Formula & Space group & Theory & Perceptual lightness L* \\
\hline
Ta$_{4}$NbPt$_{5}$ & P4/mmm & ML-DFT (r2SCAN) & 82.5 \\
La2GaGe6 & C2/m & ML-DFT (r2SCAN) & 79.5 \\
TaTi$_{4}$Cu$_{5}$Sn$_{9}$W$_{6}$ & R3m & ML-DFT (r2SCAN) & 77.2 \\
LiHgTe2 & R-3m & ML-r²SCAN+rVV10 & 65.6 \\
Ta3RhIr2 & P4/mmm & ML-DFT (r2SCAN) & 76.7 \\
Hf$_{6}$PtAl$_{2}$ & P$\bar{6}$2m & ML-DFT (r2SCAN) & 77.5 \\
Ti$_{4}$Fe$_{3}$Cu$_{3}$Ni$_{2}$Ag$_{3}$Rh$_{2}$ & Imm2 & ML-DFT (r2SCAN) & 79.5 \\
ScLa$_{2}$Rh$_{9}$ & P4/mmm & ML-DFT (r2SCAN) & 81.6 \\
YTh$_{5}$Pt$_{4}$Au$_{4}$N & I4/mmm & ML-DFT (r2SCAN) & 73.5 \\
Ca$_{2}$NiZn & P4/mmm & ML-DFT (r2SCAN) & 81.4 \\
Ca$_{15}$Y$_{5}$Mg$_{8}$Au$_{4}$ & I4/mcm & ML-DFT (r2SCAN) & 84.4 \\
Y$_{5}$Mn$_{4}$Zn$_{17}$Rh & C2/m & ML-DFT (r2SCAN) & 80.7 \\
BaNiAl & Pbcm & ML-DFT (r2SCAN) & 76.5 \\
CaLaIrAs$_{2}$ & C2/m & ML-DFT (r2SCAN) & 68.9 \\
HfPd$_{2}$Te$_{8}$ & Immm & ML-DFT (r2SCAN) & 80.0 \\
Ti$_{4}$ZrPt$_{4}$ & I4/m & ML-DFT (r2SCAN) & 80.7 \\
Zr$_{2}$CrPdC & P4/mmm & ML-DFT (r2SCAN) & 74.1 \\
La$_{8}$CoRu$_{2}$ & C2 & ML-DFT (r2SCAN) & 80.1 \\
Cs3C14 & P-3m1 & ML-DFT (r2SCAN) & 53.6 \\
Ca6Cu5Au & P21/m & ML-DFT (r2SCAN) & 84.3 \\
LaGeSi & Imma & ML-DFT (r2SCAN) & 79.0 \\
CuPdIrSe$_{4}$ & Imma & ML-DFT (r2SCAN) & 72.6 \\
MgAg4Ge & Cmmm & ML-DFT (r2SCAN) & 85.1 \\
Ba$_{2}$Sc$_{5}$Mn$_{6}$Al$_{3}$Ir$_{2}$ & P321 & ML-DFT (r2SCAN) & 75.7 \\